According to ML-r2SCAN+rVV10, amorphous Hf50Al35B15 oxide (remark: a learned potential made the glass) has a mass density (ρ) of 6.73 g/cc.
At the ML-r2SCAN+rVV10 level, a-Pb0.8Sr0.11Ti0.09O1.09 (remark: a learned potential made the glass) shows a mass density (ρ) of 7.51 g/cc.
At the ML-r2SCAN+rVV10 level, amorphous Se23In5Te72 (remark: a learned potential made the glass) shows a mass density (ρ) of 5.55 g/cc.
According to ML-r2SCAN+rVV10, a-Al0.4Hf0.3Mg0.3O1.5 (remark: a learned potential made the glass) has a mass density (ρ) of 5.54 g/cc.
According to ML-r2SCAN+rVV10, a-Hf0.43Al0.27La0.17Zr0.13OxNy (N/(N+O) = 0.39) (remark: a learned potential made the glass) has a mass density (ρ) of 7.11 g/cc.
At the ML-r2SCAN level, amorphous Ca53Co31B7Zr9 (remark: a learned potential made the glass) shows a mass density (ρ) of 2.93 g/cc.
According to ML-r2SCAN+rVV10, a-Ge19S44Te37 (remark: a learned potential made the glass) has a mass density (ρ) of 4.02 g/cc.
According to ML-r2SCAN+rVV10, a-Ag5Sb69Si26 (remark: a learned potential made the glass) has a mass density (ρ) of 5.61 g/cc.
At the ML-r2SCAN+rVV10 level, a-Zn₀.₈₂Ba₀.₁₃Si₀.₀₅Ox (remark: a learned potential made the glass) shows a mass density (ρ) of 5.38 g/cc.
According to ML-r2SCAN, amorphous W76Ni24 (remark: a learned potential made the glass) has a mass density (ρ) of 16.65 g/cc.
At the ML-r2SCAN+rVV10 level, a-Si0.79P0.14B0.07OxNy (N/(N+O) = 0.5) (remark: a learned potential made the glass) shows a mass density (ρ) of 2.68 g/cc.
At the ML-r2SCAN+rVV10 level, amorphous Si68Ca16Zr16 oxide (remark: a learned potential made the glass) shows a mass density (ρ) of 2.88 g/cc.